- trigonal HfTe₂(0001)/orthorhombic InGaN₂(010) [wurtzite (10-10)] interface: ML-r2SCAN+rVV10 with HSE06 band edges (remark: this method failed a lab check) electron barrier height 0.74 eV
- ZnV₂O₆ [C2/m, no. 12], Va(V)⁰ defect, V-rich: ML-r2SCAN meta-GGA ΔE_f 11.55 eV
- amorphous Si51Ge28Ga21 oxide: ML-r2SCAN+rVV10 (remark: a learned potential made the glass) E-modulus 58 GPa
- Ba2GeO3 [P213]: ML-r2SCAN meta-GGA (remark: without LO-TO splitting) highest-frequency Γ mode without LO–TO splitting 691 cm⁻¹
- Pd₄Cu₄Ag [C222₁, no. 20]: ML-r2SCAN meta-GGA B_0 161 GPa
- Ir₂ScIn [Fm3̄m, no. 225]: ML-r2SCAN meta-GGA room-temperature resistivity 8.5 uOhm cm
- crystalline HfYN2 on amorphous HfSiO4: ML-r2SCAN meta-GGA (remark: a learned potential made the glass) work per unit area to separate the interface without relaxation 1.60 J m-2
- CsZnTlAs₂ [P4₂/mmc, no. 131]: ML-HSE06+D3 predicted band gap 0.04 eV
- CsBaVTe₄ [P2₁/m, no. 11], Va(Ba) defect, in the growth that favours it most: ML-r2SCAN with HSE06 band edges (remark: further charges may be stable) E_form (E_F at midgap) 1.05 eV
- Ti₃AlS [Pm3̄m, no. 221], (211) surface: ML-r2SCAN meta-GGA E_surf 1.47 J m-2
- cubic Na(110) on Y(101̄1) [P6₃/mmc]: ML-r2SCAN+rVV10 (remark: this method failed a lab check) ideal work of separation 0.99 J m-2
- HfO₂ [Pnma, no. 62], (010) surface, from the bulk band edges: ML-HSE06 hybrid DFT ionization potential 8.26 eV